# Neural-network predictions for real and hypothetical materials (not first-principles results)

Crystal; Symmetry; System; Functional; Remark; Result
Br in Ru at 750 K; -; -; ML-r2SCAN meta-GGA; -; free energy of segregation to grain boundaries -1.55 eV
LaNiSiN (001); No. 129; -; an ML model of the study of adsorption in HSE06+D4 (starting from r²SCAN's structures); -; adsorption energy of H by HSE06+D4 -0.26 eV
Mg2P2Se6; R-3; I on Se's site; ML-DD-RSH-CAM; further charges may be stable; transition level above valence band (+1/0) 1.88 eV
W2O3(PO4)2; No. 62; Nb_{W}; ML-r²SCAN with HSE06 band edges; further charges may be stable; transition level above valence band (0/-1) 1.66 eV
LaY0.25Al0.75O3/KNbO3 heterojunction, coherently strained to (001)-oriented SrTiO3; -; -; an ML model of a dielectric-dependent hybrid + SOC; this method failed a lab check; hole barrier from the first layer into the second 0.00 eV
Ba7Mg9ZnO17; Pnma; -; ML-r2SCAN meta-GGA; -; static permittivity 15.5
amorphous Al2O3 with an Ir3Al metal gate, interfacial oxygen 4.5 nm⁻²; -; -; ML-r2SCAN meta-GGA; "a learned potential made the glass; this method failed a lab check"; effective work function 5.14 eV
monoclinic LaTaO4(001)/monoclinic Nb2O5(100) junction; -; -; ML-r²SCAN+rVV10 with HSE06 band edges; -; valence offset (film less substrate) 0.34 eV
Sr5In2Se6; No. 166; -; ML-r2SCAN meta-GGA; -; bulk modulus 35.9 GPa
MgNiBN; P4/nmm; -; ML-r2SCAN meta-GGA; -; phonon-limited resistivity at 300 K 22.9 μΩ cm
nickel iodate; No. 4; -; ML-r²SCAN+U and HSE06; -; static permittivity 8.1
Co7Al3 (115); No. 38; -; ML-RPBE; -; adsorption energy of O by RPBE -0.41 eV
orthorhombic CsO(010)/monoclinic Ga2O3(100) junction; -; -; ML-r²SCAN+rVV10 with HSE06 band edges; -; valence offset (film less substrate) 3.03 eV
amorphous HfO2 with an Y3Mo metal gate; -; -; ML-r2SCAN meta-GGA; "a learned potential made the glass; this method failed a lab check"; effective work function 3.28 eV
InAs/Al0.5In0.5P heterojunction, coherently strained to (001)-oriented GaAs; -; -; ML-HSE06 + SOC; this method failed a lab check; hole barrier from the first layer into the second 1.08 eV
amorphous Hf65Ta28Ti7 oxide; -; -; ML-r2SCAN meta-GGA; a learned potential made the glass; static dielectric constant 19.4